Surrogate-model predictions

Fm-3m CaS(100) deposited on P4/nmm Ba2OTe(001) by ML-estimated r²SCAN+rVV10 => work of separation 0.34 J/m²
P-62m Pt2Ge(10-10) deposited on Pm-3m TmMg(110) by ML-estimated r²SCAN+rVV10 => work of separation 4.04 J/m²
P6/mmm LaCu2(10-11) deposited on Cmc21 MoP2(111) by ML-estimated r²SCAN+rVV10 => work of separation 2.65 J/m²
Pnma Nb2C(100) deposited on Pm-3m VTc(110) by ML-estimated r²SCAN+rVV10 => work of separation 3.85 J/m²
Pnnm Pd2B(101) deposited on P-6m2 WC(10-11) by ML-estimated r²SCAN+rVV10 => work of separation 3.68 J/m²
Pm-3m FeNi3(110) deposited on I4/mmm Th2N2Te(103) by ML-estimated r²SCAN+rVV10 (remark: this method failed a lab check: work of separation) => work of separation 1.97 J/m²
Fm-3m YSe(100) deposited on I4/m Ba2CaWO6(110) by ML-estimated r²SCAN+rVV10 (remark: this method failed a lab check: work of separation) => work of separation 1.63 J/m²
Cmcm NiB(010) deposited on Fm-3m AcH2(111) by ML-estimated r²SCAN+rVV10 => work of separation 2 J/m²
P-3m1 Ta2C(01-11) deposited on P21/m V2O5(001) by ML-estimated r²SCAN+rVV10 (remark: this method failed a lab check: work of separation) => work of separation 2.92 J/m²
Cmcm ScSi(010) on P63/mmc AuSn(10-11) by ML-estimated r²SCAN+rVV10 => work of separation 2.22 J/m²
Pm-3m ScAl3(110) on P63/mcm Hf5Ge3(10-10) by ML-estimated r²SCAN+rVV10 => work of separation 3.15 J/m²
Cmcm Hf3AlN(001) deposited on Cmc21 Ag5SbS4(110) by ML-estimated r²SCAN+rVV10 (remark: this method failed a lab check: work of separation) => work of separation 2.45 J/m²
P-3m1 SrMg2As2(0001) deposited on F-43m InAs(111)A by ML-estimated r²SCAN+rVV10 => work of separation 0.91 J/m²
Fm-3m LaMg3(100) deposited on R-3c LaCuO3(01-12) by ML-estimated r²SCAN+rVV10 => work of separation 8.06 J/m²
Cmcm Y3Ge4(001) on I41md TaP(103) by ML-estimated r²SCAN+rVV10 => work of separation 1.9 J/m²
I4/mcm Ta2Si(101) deposited on Pnma Co2Si(001) by ML-estimated r²SCAN+rVV10 => work of separation 4.49 J/m²
Fm-3m Au(100) on P63mc Ru7B3(10-10) by ML-estimated r²SCAN+rVV10 => work of separation 3.08 J/m²
Pm-3m VTc(111) deposited on Pbcn BiVO4(010) by ML-estimated r²SCAN+rVV10 (remark: this method failed a lab check: work of separation) => work of separation 2.26 J/m²
Fm-3m Co2FeAl(100) on P63/mmc MoS2(0001) by ML-estimated r²SCAN+rVV10 (remark: this method failed a lab check: work of separation) => work of separation 2 J/m²
Fd-3m Lu2Sn2O7(110) deposited on Fm-3m Li2Se(111) by ML-estimated r²SCAN+rVV10 => work of separation 0.94 J/m²
Fm-3m ThO2(111) deposited on I-42d CuGaSe2(101) by ML-estimated r²SCAN+rVV10 => work of separation 0.48 J/m²
I4/mmm NbGa3(101) deposited on R-3c Al2O3(01-12) by ML-estimated r²SCAN+rVV10 (remark: this method failed a lab check: work of separation) => work of separation 1.05 J/m²
I-42d AgGaSe2(110) deposited on Pnma MgB4(001) by ML-estimated r²SCAN+rVV10 => work of separation 1.56 J/m²
Pm-3m ScAl3(110) deposited on Fm-3m Ag(111) by ML-estimated r²SCAN+rVV10 => work of separation 2 J/m²
Pnma NiGe(001) on Fm-3m Co2FeSi(111) by ML-estimated r²SCAN+rVV10 => work of separation 4.15 J/m²
Pm-3n V3Sb(110) deposited on Fm-3m Pd(111) by ML-estimated r²SCAN+rVV10 => work of separation 5.24 J/m²
R-3m Bi(0001) deposited on Immm V3B4(001) by ML-estimated r²SCAN+rVV10 => work of separation 1.82 J/m²
6H SiC(0001)B deposited on Fm-3m HfO2(111) by ML-estimated r²SCAN+rVV10 => work of separation 1.53 J/m²
I4/mcm Hf2Si(001) deposited on R-3 TiNb3O6(10-11) by ML-estimated r²SCAN+rVV10 (remark: this method failed a lab check: work of separation) => work of separation 2.33 J/m²
I4/mcm Ta2Ni(101) deposited on Pm-3m ThRh3(100) by ML-estimated r²SCAN+rVV10 => work of separation 5.56 J/m²
I4/m Ti5Se4(100) deposited on P63/mmc Zr(10-11) by ML-estimated r²SCAN+rVV10 => work of separation 1.96 J/m²
Pbcn MgTe2O5(001) deposited on Cmc21 Gd3GaO6(110) by ML-estimated r²SCAN+rVV10 => work of separation 0.89 J/m²